{"formula": "monoclinic YScNi", "sg": "P2_1/m", "xc": "ML-DFT-r2SCAN", "estimated band gap [eV]": 0.0}